Machine-learning estimates, not calculations

monoclinic HfO₂, tungsten-for-hafnium substitution neighboring a tungsten-for-hafnium substitution (W_{Hf}–W_{Hf}) by ML-predicted hybrid DFT (HSE06) (remark: shallow levels aren't counted) => (2-/3-) defect level above the top of the valence band 5.51 eV
w-AlN, bromine-for-nitrogen substitution neighboring a vacant nitrogen site (Br_{N}–Vac_{N}) by ML-hybrid DFT (HSE06) (remark: shallow levels aren't counted) => (0/-) defect level below the bottom of the conduction band 0.76 eV
4H-SiC, tellurium-for-carbon substitution neighboring a vacant silicon site (Te_{C}–Vac_{Si}) by ML-predicted hybrid DFT (HSE06) => association energy (neutral defects, > 0 is attractive) 6.76 eV
monoclinic ZrO₂, tantalum-for-zirconium substitution neighboring a chromium interstitial defect (Ta_{Zr}–Crᵢ) by estimated hybrid DFT (HSE06) => association energy (Fermi level at the host's own trapped hole's level, > 0 is attractive) -0.46 eV
alpha-Al2O3 (R-3c), Ge on Al's site next to Lu on Al's site by surrogate hybrid DFT (HSE06) => association energy ((Ge_{Al}–Lu_{Al})⁺ from Ge_{Al}⁺ + Lu_{Al}⁰, > 0 is attractive) 0.14 eV
cubic Sc₂O₃ (Ia-3), chlorine-for-oxygen substitution neighboring a chromium interstitial defect (Cl_{O}–Crᵢ) by estimated hybrid DFT (HSE06) (remark: shallow levels aren't counted) => (3+/2+) defect level below the bottom of the conduction band 3.03 eV
β-Ga₂O₃, calcium-for-gallium substitution neighboring a silicon-for-oxygen substitution (Ca_{Ga}–Si_{O}) by surrogate hybrid DFT (HSE06) => association energy (neutral defects, > 0 is attractive) 2.24 eV
tetragonal SrTiO₃ (I4/mcm), arsenic-for-oxygen substitution neighboring a beryllium interstitial defect (As_{O}–Beᵢ) by surrogate hybrid DFT (HSE06) => association energy ((As_{O}–Beᵢ)⁸⁺ from As_{O}⁵⁺ + Beᵢ²⁺ + h⁺, > 0 is attractive) -0.24 eV
cubic ZnTe, antimony-for-zinc substitution neighboring a vacant tellurium site (Sb_{Zn}–Vac_{Te}) by surrogate hybrid DFT (HSE06) => association energy (E_F at the VBM, > 0 is attractive) -0.37 eV
alpha-quartz SiO₂ (P3₂21), lutetium-for-silicon substitution neighboring a chromium interstitial defect (Lu_{Si}–Crᵢ) by ML-predicted hybrid DFT (HSE06) => association energy ((Lu_{Si}–Crᵢ)⁺ from Lu_{Si}⁻ + Crᵢ²⁺, > 0 is attractive) 3.13 eV
rutile SnO₂ (P4₂/mnm), barium-for-tin substitution neighboring a carbon-for-oxygen substitution (Ba_{Sn}–C_{O}) by ML-predicted hybrid DFT (HSE06) => association energy ((Ba_{Sn}–C_{O})⁰ from Ba_{Sn}²⁻ + C_{O}²⁺, > 0 is attractive) 2.58 eV
monoclinic InGaZnO₄ (P2/m), germanium-for-indium substitution neighboring an iron interstitial defect (Ge_{In}–Feᵢ), compositionally ordered alloy by ML-hybrid DFT (HSE06) (remark: shallow levels aren't counted) => (3+/2+) defect level above the top of the valence band 1.39 eV
anatase TiO2 (I41/amd), In on Ti's site next to interstitial C by estimated hybrid DFT (HSE06) => association energy (E_F at the CBM, > 0 is attractive) 0.15 eV
zinc-blende InP (F-43m), Ga on P's site next to Sr on In's site by estimated hybrid DFT (HSE06) (remark: shallow levels aren't counted) => (-/2-) defect level above the top of the valence band 1.25 eV
C (Fd-3m), Bi on C's site next to Mg on C's site by ML-predicted hybrid DFT (HSE06) (remark: shallow levels aren't counted) => (0/-) defect level above the top of the valence band 3.23 eV
cubic Y₂O₃ (Ia-3), Coᵢ diffusion, bixbyite, doubly positive by ML-estimated DFT (r2SCAN) => migration barrier 1.11 eV